Approximate values from a learned model for possibly hypothetical materials (not calculations):

1. ordered Hf0.5Zr0.5O2 (P2_1), N_O: ML-r²SCAN with HSE06 band edges (remark: further charges may be stable) (-1/0) CTL below the CBM 3.51 eV
2. NaMnCrF6 (P4/nmm): ML-r²SCAN+U spin-wave bandwidth 4.5 meV
3. Y4Ge3B4Ir11 (Amm2): ML-r2SCAN bulk modulus 224 GPa
4. Sr4Rb3RhF16 (P-1): ML-HSE06 volume 16.9 Å3/atom
5. CdC10Ag2H8Br2 (Cmmm): ML-r²SCAN+rVV10 and r²SCAN highest polar LO phonon frequency 3082 1/cm
6. Ca3Al2P4 (Pnnm): ML-r2SCAN mean phonon frequency 238 1/cm
7. KAmSiS4 (P2_1), for T = 300 K: ML-r²SCAN+rVV10 constant-volume heat capacity 1.47 MJ/(m³ K)
8. BaMgCoSi (P4/nmm): ML-r2SCAN reflectivity (633 nm) 52.1 %